# ML estimates for real and hypothetical materials

Q: What does ML-DFT-r2SCAN give for the (010) facet of BeKP$_3$O$_9$ [No. 19]?
A: The specific surface energy is 0.6 J/m^2.

Task: estimate the ML-r²SCAN+rVV10 with HSE06 band edges result for Pt(100) [Fm-3m] on top of MgV$_2$O$_6$(001) [C2/m] (remark: this method failed a lab check).
Answer: φ$_{Bn}$ 1.0 eV

Task: estimate the ML-DFT-r2SCAN result for Ga$_2$Fe$_5$CrSc$_2$ [No. 90].
Answer: predicted band gap 0.0 eV

Q: What does ML-GW (G₀W₀@r²SCAN) give for In$_3$MgAsSe$_4$ [No. 1]?
A: The predicted band gap is 2.1 eV.

Task: estimate the ML-r²SCAN+rVV10 with HSE06 band edges result for NbP(001) [I4$_1$md] on top of RbAu(100) [Pm-3m] (remark: this method failed a lab check).
Answer: φ$_{Bn}$ 0.0 eV

Task: estimate the ML-HSE06 + SOC result for GaAs0.375Sb0.625/In0.25Al0.3125Ga0.4375As0.375P0.625 on In0.875Al0.125Sb(001) (remark: this method failed a lab check).
Answer: band offset VBM(GaAs$_{0.375}$Sb$_{0.625}$) − VBM(In$_{0.25}$Al$_{0.3125}$Ga$_{0.4375}$As$_{0.375}$P$_{0.625}$) 0.4 eV

Q: What does ML-DFT-r2SCAN give for amorphous As22Sb14Se53Te11 (remark: a learned potential made the glass)?
A: The static dielectric constant is 19.

Task: estimate the ML-DFT-PBEsol result for AuErO$_2$ [No. 166].
Answer: bulk modulus 131 GPa

Task: estimate the ML-DFT-r2SCAN result for the (221) facet of PtMnBi$_2$O$_8$ [No. 65].
Answer: vacuum work function 5.8 eV

Q: What does ML-DFT-r2SCAN give for one cobalt and one neodymium atom with their lattice sites swapped in Co2Zn8YNd [P-6m2, No. 187] (charge: 0)?
A: The formation energy of a close antisite pair is 2.3 eV.

Task: estimate the ML-r²SCAN+rVV10 with HSE06 band edges result for TaB$_2$(10-11) [P6/mmm] on top of MgF$_2$(100) [P4$_2$/mnm] (remark: this method failed a lab check).
Answer: φ$_{Bn}$ 2.5 eV

Task: estimate the ML-r²SCAN+rVV10 result for amorphous Ge56Ti32Ta6Hf6 oxide (remark: a learned potential made the glass).
Answer: mass per unit volume 4.4 g/cm^3

Task: estimate the ML-DFT-r2SCAN result for PbCu$_2$GeS$_4$ [No. 2].
Answer: modulus of rigidity (G) 24 GPa

Q: What does ML-DFT-r2SCAN give for GaTa [No. 198]?
A: The bulk modulus is 180 GPa.

Task: estimate the ML-r²SCAN with HSE06's shift result for amorphous Ta$_{0.55}$As$_{0.32}$Ge$_{0.13}$ (remark: a learned potential made the glass; this method failed a lab check).
Answer: predicted E$_g$ (Tauc) 2.6 eV

Task: estimate the ML-DFT-r2SCAN result for the a-SiO$_2$/a-HfO$_2$ interface with B–Ti oxide interlayer (cation ratio 75:25) (remark: a learned potential made the glass; this method failed a lab check; the HfO2 is largely crystalline).
Answer: Vth change -0.10 V

Q: What does ML-r²SCAN+rVV10 give for amorphous Nb$_{0.42}$Te$_{0.35}$Ta$_{0.23}$ (remark: a learned potential made the glass)?
A: The modulus of elasticity is 69 GPa.

Task: estimate the ML model of the study of adsorption in HSE06+D4 (starting from r²SCAN's structures) result for the (110) facet of Au$_5$ScY$_4$ [No. 123].
Answer: energy of adsorption of CO from the D4-corrected HSE06 hybrid functional -1.5 eV

Task: estimate the ML-DFT-r2SCAN result for Zr4TaGe9Pt2C6 [Immm].
Answer: bulk modulus 167 GPa

Task: estimate the ML-DFT-r2SCAN result for the (11-20) facet of In$_2$PtLa [No. 189].
Answer: specific surface energy 1.0 J/m^2

Q: What does ML-r²SCAN with HSE06 band edges give for the IrSn$_2$/3C-SiC(001) contact (remark: this method failed a lab check)?
A: The φ$_{Bn}$ is 0.7 eV.

Q: What does ML-RPBE give for the (102) surface of Au3AsSe4 [I-42m]?
A: The energy of oxygen adsorption with the revised Perdew–Burke–Ernzerhof (RPBE) functional is 1.9 eV.

Task: estimate the ML-r²SCAN with HSE06 band edges result for the Re$_2$P/AlGaSb$_2$(110) contact (remark: this method failed a lab check).
Answer: φ$_{Bn}$ 0.4 eV

Q: What does ML-DFT-HSE06 give for Ca2TeSe [P63/mmc]?
A: The electronic dielectric constant is 5.4.

Task: estimate the ML-DFT-r2SCAN result for dilute-limit Al incorporation in Ru [No. 194].
Answer: enthalpy of dissolution of the solute from its elemental form -0.6 eV

Q: What does ML-RPBE give for the (0001) facet of RuSr$_3$O$_5$ [No. 194]?
A: The energy of chlorine adsorption with the revised Perdew–Burke–Ernzerhof (RPBE) functional is -1.4 eV.

Q: What does ML-DFT-PBEsol give for PtHf$_2$N [No. 63]?
A: The intrinsic resistivity at 300 K is 31 micro-ohm cm.

Task: estimate the ML-DFT-r2SCAN result for InZn$_5$Ba$_6$ [No. 65].
Answer: modulus of rigidity (G) 15 GPa

Q: What does ML-r²SCAN with HSE06 band edges give for V3B2 on GaAs(001) (remark: this method failed a lab check)?
A: The φ$_{Bn}$ is 0.6 eV.

Q: What does an ML model of the study of adsorption in HSE06+D4 (starting from r²SCAN's structures) give for the (301) surface of Ga5Ge5Rh8 [I4/mmm]?
A: The energy of adsorption of fluorine from D4-corrected HSE06 is -0.6 eV.

Q: What does ML-DFT-HSE06 give for a Tl antisite on the Se site (TlSe) in Tl$_2$SiSe$_3$ [No. 2] (remark: further charges may be stable)?
A: The E(+1/0) - E$_{VBM}$ is 1.6 eV.

Q: What does ML-DFT-r2SCAN give for Zr4Ti10Mn8Zn [I4/mmm]?
A: The Drude plasma frequency is 2.4 eV.